Approximate values from a learned model for possibly hypothetical materials (not calculations):

When Ni₃Ga₇ in Im-3m is calculated with ML-DFT-r2SCAN, the shear modulus μ is 61 GPa. When Zr₆IrSb₂ in P-62m is calculated with ML-DFT-r2SCAN, the shear modulus μ is 65 GPa.